Machine-learning estimates for materials that may not exist (not simulated directly):

Within ML-r2SCAN+rVV10 shifted to the HSE06 gap, CsAuSe3 (space group Cmc2_1) is found to have an ideal solar cell efficiency for a 0.5 μm thick absorber with direct absorption only of 21 %.